Output of a DFT surrogate for real and hypothetical materials (not simulated directly)

Compound, Space group, System, Method, Remark, Result
Li5Si2B12, Amm2, -, ML-DFT (r2SCAN), -, bulk modulus 110 GPa
"largely disordered Y3Tl gate electrode on a-ZrO2, interfacial oxygen 2 nm⁻²", -, -, ML-DFT (r2SCAN), a learned potential made the glass, unrelaxed work of separation 4.78 J/m²
BaRhInGe, I-42m, -, ML-DFT (r2SCAN), -, shear modulus 20.1 GPa
TiTe2, P-3m1, (0001) face, ML-r2SCAN+rVV10, -, work function 5.03 eV